Estimates for ideal, clean interfaces

Compound	Functional	Remark	Work of separation [J/m²]
cubic PaIr₃(111)/cubic BaZrO₃(100) stack	ML-estimated r2SCAN+rVV10	this method failed a lab check: work of separation	1.9
tetragonal VNi₃(112)/cubic PrB₆(111) stack	ML-estimated r2SCAN+rVV10	-	3.2
trigonal Sc₂C(011̄1)/cubic Cu(110) stack	ML-estimated r2SCAN+rVV10	-	2.6
Cmcm BaZnOS(011) on R-3m Sr2NI(0001)	ML-estimated r2SCAN+rVV10	-	0.6
TiSi₂(001) (Cmcm)/hexagonal InGaO₃(101̄2) stack	ML-estimated r2SCAN+rVV10	this method failed a lab check: work of separation	2.1
trigonal Ti₃O(0001)/cubic HfMo₂(111) stack	ML-estimated r2SCAN+rVV10	-	5.8
cubic Ni₃Ge(111)/orthorhombic CaCl₂(100) stack	ML-estimated r2SCAN+rVV10	this method failed a lab check: work of separation	0.5
cubic ErMg(110)/cubic Pt(110) stack	ML-estimated r2SCAN+rVV10	-	5.1
Im-3m K(110) on F-43m ZnS(100)	ML-estimated r2SCAN+rVV10	this method failed a lab check: work of separation	0.9
hexagonal MoTe₂(0001)/orthorhombic SrV₂O₆(100) stack	ML-estimated r2SCAN+rVV10	-	0.2
tetragonal ZrH₂(112)/orthorhombic BaBr₂(100) stack	ML-estimated r2SCAN+rVV10	this method failed a lab check: work of separation	0.7
Pnma SrZrO3(010) on Fdd2 Sr3P4(100)	ML-estimated r2SCAN+rVV10	-	0.9
hexagonal TaSi₂(101̄1)/TiSi₂(021) (Cmcm) stack	ML-estimated r2SCAN+rVV10	-	2.9
YTaO₄(010) with an AgMg(110) overlayer	ML-estimated r2SCAN+rVV10	this method failed a lab check: a work of adhesion's change between two substrates	0.8
F-43m GaAs(111)B on P-1 CaGe2O5(010)	ML-estimated r2SCAN+rVV10	-	0.7
tetragonal MoB(001)/cubic RuSe₂(100) stack	ML-estimated r2SCAN+rVV10	this method failed a lab check: work of separation	1.9